Formula & Symmetry & Method & Remark & Result \\
\hline
K4Na3Cr5As6O28 & #5 & ML-HSE06 & - & predicted electronic band gap 1.96 eV \\
La5CoSi4 & #225 & ML-r²SCAN & - & bulk modulus B 61 GPa \\
amorphous (HfO2)0.68(MgO)0.32 & - & ML-r2SCAN with HSE06's shift & a learned potential made the glass; this method failed a lab check & predicted Tauc gap energy ET 5.58 eV \\
ZnxCd1−xSe (x = 0.9375)/Hg0.125Zn0.5625Cd0.3125Se heterojunction (substrate: Zn0.625Cd0.375Se(001)) & - & ML-HSE06 + spin-orbit coupling & this method failed a lab check & Ec(Hg0.125Zn0.5625Cd0.3125Se) - Ec(Zn0.9375Cd0.0625Se) -0.51 eV \\